Machine-learning estimates, not calculations

Sr(10-10) (P63/mmc)/KPrS2(0001) (R-3m) stack by ML-r2SCAN+rVV10 (remark: this method failed a lab check: work of separation) -> ideal work of separation (W_sep) 0.6 J/m^2
CrB4(001) (Pnnm)/Pb(111) (Fm-3m) stack by ML-r2SCAN+rVV10 -> ideal work of separation (W_sep) 2 J/m^2
Ni5Ge3(100) (C2)/YPd3(100) (Pm-3m) stack by ML-r2SCAN+rVV10 -> ideal work of separation (W_sep) 3.4 J/m^2
Ni(110) (Fm-3m)/Nb3B4(001) (Immm) stack by ML-r2SCAN+rVV10 -> ideal work of separation (W_sep) 4.3 J/m^2
CuTe(001) (Pmmn)/RuSb2(010) (Pnnm) stack by ML-r2SCAN+rVV10 (remark: this method failed a lab check: work of separation) -> ideal work of separation (W_sep) 0.4 J/m^2
Sc(0001)/Ta-terminated Ta2N(0001) by ML-r2SCAN+rVV10 (remark: this method has passed no lab check, and failed one on pairs that react) -> separation work 3.9 J/m^2
SrHCl(001) (P4/nmm)/SrCaGe(001) (Pnma) stack by ML-r2SCAN+rVV10 -> ideal work of separation (W_sep) 0.4 J/m^2
LaZn5(0001) (P6/mmm)/SrIn2P2(0001) (P63/mmc) stack by ML-r2SCAN+rVV10 (remark: this method failed a lab check: work of separation) -> ideal work of separation (W_sep) 2 J/m^2
Nb(110)/TaB(111) by ML-r2SCAN+rVV10 (remark: this method has passed no lab check, and failed one on pairs that react) -> separation work 4.8 J/m^2
Hf(10-11) (P63/mmc)/LaSeF(10-10) (P63/mmc) stack by ML-r2SCAN+rVV10 (remark: this method failed a lab check: work of separation) -> ideal work of separation (W_sep) 1.3 J/m^2
YSe(100) (Fm-3m)/B13C2(0001) (R-3m) stack by ML-r2SCAN+rVV10 -> ideal work of separation (W_sep) 2.2 J/m^2
P4/mmm MnIr(112) on I4/mmm Gd2BiO2(103) by ML-r2SCAN+rVV10 -> ideal work of separation (W_sep) 2.2 J/m^2
Pd20Te7(11-20) (R-3)/Ni2Si(100) (Pnma) stack by ML-r2SCAN+rVV10 -> ideal work of separation (W_sep) 3.1 J/m^2
P-3m1 MgAl2C2(0001) on Fm-3m PbS(100) by ML-r2SCAN+rVV10 -> ideal work of separation (W_sep) 0.8 J/m^2
NbO(110) (Pm-3m)/ThRh3(100) (Pm-3m) stack by ML-r2SCAN+rVV10 -> ideal work of separation (W_sep) 3.7 J/m^2
NaHoS2(0001) (R-3m)/Ca3BiN(110) (Pm-3m) stack by ML-r2SCAN+rVV10 -> ideal work of separation (W_sep) 1.3 J/m^2
Ta5Si3(101) (I4/mcm)/Nb(110) (Im-3m) stack by ML-r2SCAN+rVV10 -> ideal work of separation (W_sep) 4.3 J/m^2
I4/m Nb5Se4(100) on P213 PtAl(100) by ML-r2SCAN+rVV10 -> ideal work of separation (W_sep) 0.9 J/m^2
Fm-3m Ni(100) on Pnnm CrB4(101) by ML-r2SCAN+rVV10 -> ideal work of separation (W_sep) 4.5 J/m^2
TaO2(100) (P42/mnm)/CaSnO3(0001) (R-3) stack by ML-r2SCAN+rVV10 (remark: this method failed a lab check: work of separation) -> ideal work of separation (W_sep) 0.8 J/m^2
SrMnO3(100) (Pm-3m)/PbSb2O6(10-12) (P-31m) stack by ML-r2SCAN+rVV10 -> ideal work of separation (W_sep) 1.7 J/m^2
Sc(0001)/TiAl-terminated Ti3AlC(001) by ML-r2SCAN+rVV10 (remark: this method has passed no lab check, and failed one on pairs that react) -> separation work 3 J/m^2
V(110) (Im-3m)/LaAlO3(01-12) (R-3c) stack by ML-r2SCAN+rVV10 (remark: this method failed a lab check: work of separation) -> ideal work of separation (W_sep) 2 J/m^2
PtGe(001) (Pnma)/Al2O3(100) (C2/m) stack by ML-r2SCAN+rVV10 (remark: this method failed a lab check: work of separation) -> ideal work of separation (W_sep) 0.4 J/m^2
P21/m Ir4Si5(10-1) on P42/mnm Ti2N(110) by ML-r2SCAN+rVV10 -> ideal work of separation (W_sep) 4.5 J/m^2
P-6m2 WC(10-10) on Cmcm BaPdS2(010) by ML-r2SCAN+rVV10 (remark: this method failed a lab check: work of separation) -> ideal work of separation (W_sep) 1 J/m^2
Fm-3m TaN(100) on Pm-3n V3Ge(100) by ML-r2SCAN+rVV10 -> ideal work of separation (W_sep) 3 J/m^2
AgMg(110)/Ti-terminated Ti2SnC(0001) by ML-r2SCAN+rVV10 (remark: this method has passed no lab check, and failed one on pairs that react) -> separation work 3 J/m^2
Ru5Si3(010) (Pbam)/KCuO2(110) (Cmcm) stack by ML-r2SCAN+rVV10 (remark: this method failed a lab check: work of separation) -> ideal work of separation (W_sep) 1.4 J/m^2
P63mc AlN(10-10) on P4/nmm TmOI(001) by ML-r2SCAN+rVV10 -> ideal work of separation (W_sep) 0.3 J/m^2
NiSb(10-11) (P63/mmc)/SrMg2As2(0001) (P-3m1) stack by ML-r2SCAN+rVV10 (remark: this method failed a lab check: work of separation) -> ideal work of separation (W_sep) 1.4 J/m^2
Pm-3m Sr3BiN(110) on I4/mmm Na2HgO2(001) by ML-r2SCAN+rVV10 -> ideal work of separation (W_sep) 0.7 J/m^2